Rough figures, taken from calculations and perturbed at random

Calculations on F on O's site next to Sc on Hf's site in baddeleyite-type HfO2 with approximate HSE06 (remark: at or just beyond a band edge in HSE06) yield a ε(-1/-2) measured down from the conduction band edge of 0.17 eV. Calculations on B on C's site next to vanadium (V, which isn't a vacancy) on Si's site in 4H-SiC (P63mc) with approximate HSE06 hybrid DFT yield a transition level below conduction band (0/-1) of 0.74 eV. Calculations on a missing Al atom in α-Al2O3 with approximate HSE06 (remark: v_Al can rearrange into a lower defect) yield a ε(-2/-3) measured down from the conduction band edge of 6.28 eV. Calculations on a nearest-neighbor pair of a C_O substitution and C replacing an O atom in monoclinic ZrO2 with approximate HSE06 (remark: C_O–C_O(+8) has rearranged away from the named sites; C_O–C_O(+8) may not be converged; C_O–C_O(+6) may not be converged; a level of C_O–C_O may be missing) yield a +8/+6 level below the conduction band minimum of 3.93 eV.